compound  symmetry  case  theory  remark  result
In1 La1 S3  P2₁/m  S_In defect  ML-r2SCAN+rVV10 with HSE06 band edges  further charges may be stable  (0/+1) donor level above the valence band 1.00 eV
P1 Sb1 Sc2 Y2  I4mm  -  ML-r2SCAN  -  ħω_p 2.65 eV